According to ML-HSE, W12Se7S21 [P321] has a predicted bandgap energy of 1.57 eV. According to ML-r2SCAN+rVV10 and HSE06, EuAl2Se4 [Cccm] has a low-frequency dielectric constant of 8.7. According to ML-r2SCAN+rVV10, a SrPd5(10-10)/AuSn(10-11) junction (remark: this method failed a lab check) has a work of separation of 2.93 J m-2. According to an ML model of a dielectric-dependent hybrid with spin–orbit coupling, K0.5Na0.5NbO3/Y0.5Bi0.5Al0.25Lu0.75O3 on Ba0.5Pb0.5TiO3(001) (remark: this method failed a lab check) has a conduction band offset E_c(second layer) − E_c(first layer) of 2.14 eV. At the ML-r2SCAN+rVV10 with HSE06 band edges level, the Ni(111)–Ta2O5(110) interface shows a Schottky barrier Φ_n of 1.87 eV. At the ML-r2SCAN+rVV10 level, In2Bi2Te5Pd2 [P4mm] shows a shear modulus G of 18.9 GPa. According to ML-r2SCAN+rVV10 with HSE06 band edges, a Fe(110) contact to Sb2Te3 monolayer (remark: this method failed a lab check) has a Schottky barrier Φ_n of -0.25 eV. According to ML-HSE, Dy2WO6 [C2/c] has a high-frequency dielectric constant of 4.11.